Approximate values from a learned model for possibly hypothetical materials (not simulated directly):

When orthorhombic Y2Ge2Se3 [P222_1, #17] is calculated with ML-r2SCAN+rVV10, the predicted band gap is 0.00 eV.